Rough figures, taken from calculations and perturbed at random

{"compound": "4H-SiC", "system": "Be on Si's site next to Mg on Si's site", "method": "approximate HSE06", "binding energy (positive if they attract) (Be_Si(-2) + Mg_Si(-1) → Be_Si–Mg_Si(-3)) [eV]": -0.25}
{"compound": "monoclinic HfO2", "system": "F on O's site next to a vacancy of O", "method": "approximate HSE06", "defect-pair binding energy for F_O(0) + v_O(-1) → F_O–v_O(-1) [eV]": 0.7}
{"compound": "α-Al2O3", "system": "Ga on Al's site next to Y on Al's site", "method": "approximate HSE06", "charge-conserving binding energy for Ga_Al(0) + Y_Al(0) → Ga_Al–Y_Al(0) [eV]": 0.02}
{"compound": "wurtzite GaN", "system": "S_N-N_i pair", "method": "approximate HSE06", "remark": "S_N–N_i(+4) has rearranged away from the named sites; S_N–N_i(+4) may not be converged; the host may rearrange around S_N–N_i(+2)", "+4/+2 level, VBM-referenced [eV]": 0.12}
{"compound": "α-quartz SiO2", "space_group": "P3221", "system": "As at a site normally held by Si as a nearest neighbour of F on the O sublattice", "method": "approximate HSE06", "E(0/-2) − E_VBM [eV]": 7.38}
{"compound": "silicon", "system": "complex of one Sn atom in place of a host Si atom and a vacancy on the Si sublattice at nearest-neighbour separation", "method": "approximate HSE06", "transition level above valence band (-1/-2) [eV]": 0.86}
{"compound": "monoclinic Ga2O3", "system": "Al on Ga's site next to Li on Ga's site", "method": "approximate HSE06", "pair binding energy (Al_Ga(0) + Li_Ga(+1) → Al_Ga–Li_Ga(+1)) [eV]": 0.17}
{"compound": "C", "space_group": "Fd-3m", "system": "first-neighbour pair formed by substitutional Ge on the C site and an interstitial C atom", "method": "approximate HSE06", "remark": "Ge_C–C_i(-2) may not be converged", "binding energy of the pair in charge state -2 [eV]": 2.52}